Estimates for ideal, clean interfaces

compound, functional, remark, result
Ca(111)/LiAlO2(100), estimated r2SCAN+rVV10, this method failed a lab check: a work of adhesion's change between two substrates, ideal work of separation (W_sep) 0.4 J m-2
IrF3(01-12) with a MgPdF6(01-12) overlayer, estimated r2SCAN+rVV10, -, separation work 1.9 J m-2
Pd(001)/NaF(110), estimated r2SCAN+rVV10, this method failed a lab check: a work of adhesion's change between two substrates, ideal work of separation (W_sep) 0.7 J m-2
Ti2InN(0001) with a ThIr5(11-21) overlayer, estimated r2SCAN+rVV10, -, separation work 5.5 J m-2
Ba3P2O8(0001) with a CsPbF3(100) overlayer, estimated r2SCAN+rVV10, -, separation work 0.6 J m-2
TaN(11-20) [P-62m] with a MoP(10-10) overlayer, estimated r2SCAN+rVV10, -, separation work 1.3 J m-2
PrAlO3(10-14) with a LaNi2(110) overlayer, estimated r2SCAN+rVV10, this method failed a lab check: work of separation, separation work 1.8 J m-2
RbF(100) with an ErMg(100) overlayer, estimated r2SCAN+rVV10, this method failed a lab check: work of separation, separation work 0.5 J m-2
NbAs(001) with a LuPd(110) overlayer, estimated r2SCAN+rVV10, -, separation work 3.2 J m-2
Ir(001)/LaGaO3(120), estimated r2SCAN+rVV10, this method failed a lab check: a work of adhesion's change between two substrates, ideal work of separation (W_sep) 1.8 J m-2
SrGa2Te4(110) with a Mo2C(101) overlayer, estimated r2SCAN+rVV10, this method failed a lab check: work of separation, separation work 2.5 J m-2
BeTe(110) with a zinc-blende BN(110) overlayer, estimated r2SCAN+rVV10, -, separation work 0.2 J m-2
Ca(001) on TiSi2(111) (C54 structure), estimated r2SCAN+rVV10, "this method has passed no lab check, and failed one on pairs that react", ideal work of separation (W_sep) 2 J m-2
PtAl(111) with an YPt3(111) overlayer, estimated r2SCAN+rVV10, -, separation work 3.5 J m-2
I4/mcm Zr2Ni(211) on Im-3m V(100), estimated r2SCAN+rVV10, -, separation work 4.2 J m-2
V3B4(110) with a Ta4N5(100) overlayer, estimated r2SCAN+rVV10, -, separation work 3.4 J m-2
Mg3NF3(100) with a RbSmS2(0001) overlayer, estimated r2SCAN+rVV10, -, separation work 0.2 J m-2
LaNi2(100) with a NbGe2(10-10) overlayer, estimated r2SCAN+rVV10, -, separation work 2.9 J m-2
LaPd3(111) with an AuSn(0001) overlayer, estimated r2SCAN+rVV10, -, separation work 2.3 J m-2
P4/mmm NbRu(101) on C2/c ZnSiO3(110), estimated r2SCAN+rVV10, this method failed a lab check: work of separation, separation work 2.2 J m-2
Fe(110)/rock salt-structured TaN(110), estimated r2SCAN+rVV10, "this method has passed no lab check, and failed one on pairs that react", ideal work of separation (W_sep) 4.2 J m-2
P63/mcm Ti5Si3(10-11) on Im-3m Fe(110), estimated r2SCAN+rVV10, -, separation work 4.2 J m-2
TaIr3(100) with a HfW2(110) overlayer, estimated r2SCAN+rVV10, -, separation work 5.6 J m-2
K(110) with an YH2(110) overlayer, estimated r2SCAN+rVV10, -, separation work 0.6 J m-2
LaTaO4(100) with a ZnO(11-20) overlayer, estimated r2SCAN+rVV10, -, separation work 1.1 J m-2
Fd-3m YIr2(111) on Fm-3m HfO2(111), estimated r2SCAN+rVV10, this method failed a lab check: work of separation, separation work 1.9 J m-2
Al(001)/Sr-terminated SrVO3(001), estimated r2SCAN+rVV10, "this method has passed no lab check, and failed one on pairs that react", ideal work of separation (W_sep) 0.8 J m-2
BaF2(110) with an Y2C(10-14) overlayer, estimated r2SCAN+rVV10, this method failed a lab check: work of separation, separation work 0.7 J m-2
cubic GeTe(110) with an IrGe(101) overlayer, estimated r2SCAN+rVV10, this method failed a lab check: work of separation, separation work 1.7 J m-2
CuInTe2(110) with a PdCoO2(01-12) overlayer, estimated r2SCAN+rVV10, this method failed a lab check: work of separation, separation work 1 J m-2
I4/mmm Gd2BiO2(103) on Fm-3m Ag(100), estimated r2SCAN+rVV10, -, separation work 1.1 J m-2
LaS(100) with a Ho(0001) overlayer, estimated r2SCAN+rVV10, -, separation work 1.4 J m-2